Machine-learning estimates, not calculations

crystal; method; remark; result
ErMg(100)/Mn3Ga(001) interface; estimated r2SCAN+rVV10; -; interface separation energy 2.8 J m⁻²
HfMo2(100)/tetragonal ZrO2(100) interface; estimated r2SCAN+rVV10; this method failed a lab check: work of separation; interface separation energy 2.5 J m⁻²
WSi2(101)/Be2C(111) interface; estimated r2SCAN+rVV10; this method failed a lab check: work of separation; interface separation energy 1.2 J m⁻²
YZn(110)/CsPbF3(110) interface; estimated r2SCAN+rVV10; this method failed a lab check: work of separation; interface separation energy 1.4 J m⁻²
PdGe(011)/Nb3Au(100) interface; estimated r2SCAN+rVV10; -; interface separation energy 3.2 J m⁻²
Sr(111) on TiB(210) (FeB structure); estimated r2SCAN+rVV10; this method has passed no lab check, and failed one on pairs that react; work of interfacial separation per unit area 1.8 J m⁻²
P4/mmm MnPt(110) on P4/mmm MnPd(110); estimated r2SCAN+rVV10; -; interface separation energy 4 J m⁻²
ZrGe(010)/FeNi3(100) interface; estimated r2SCAN+rVV10; -; interface separation energy 3.9 J m⁻²
Dy(0001)/CoSn2(100) interface; estimated r2SCAN+rVV10; -; interface separation energy 2.6 J m⁻²
V3Ge(110)/Nb3S4(10-10) interface; estimated r2SCAN+rVV10; -; interface separation energy 3.2 J m⁻²
Ba2MgWO6(100)/NaLuS2(10-14) interface; estimated r2SCAN+rVV10; -; interface separation energy 1.5 J m⁻²
Ti3AlN(100)/PbZrO3(001) interface; estimated r2SCAN+rVV10; this method failed a lab check: work of separation; interface separation energy 3 J m⁻²
I4/m Ti4O5(101) on P-43m Cu3TaTe4(110); estimated r2SCAN+rVV10; this method failed a lab check: work of separation; interface separation energy 1.6 J m⁻²
HfSiS(001)/LaMg3(100) interface; estimated r2SCAN+rVV10; -; interface separation energy 1.1 J m⁻²
TbZn(110)/InTe(110) interface; estimated r2SCAN+rVV10; -; interface separation energy 1.8 J m⁻²
R-3m Pt2Te3(0001) on R3m GeTe(11-20); estimated r2SCAN+rVV10; this method failed a lab check: work of separation; interface separation energy 0.4 J m⁻²
CuSe2(101)/Nb5N6(0001) interface; estimated r2SCAN+rVV10; -; interface separation energy 2.5 J m⁻²
Nb3Te(110)/ZnSe2(110) interface; estimated r2SCAN+rVV10; this method failed a lab check: work of separation; interface separation energy 3.7 J m⁻²
cubic TaN(100)/TiAl(001) interface; estimated r2SCAN+rVV10; -; interface separation energy 4 J m⁻²
ScSe(100)/TiC(100) interface; estimated r2SCAN+rVV10; -; interface separation energy 1.4 J m⁻²
PrHg(111)/Nb(100) interface; estimated r2SCAN+rVV10; -; interface separation energy 2.5 J m⁻²
Ni(100)/NbIr3(100) interface; estimated r2SCAN+rVV10; -; interface separation energy 5.4 J m⁻²
W2C(111)/LuPd(110) interface; estimated r2SCAN+rVV10; -; interface separation energy 3.3 J m⁻²
HfSi2(010)/MoN(10-10) interface; estimated r2SCAN+rVV10; -; interface separation energy 3.4 J m⁻²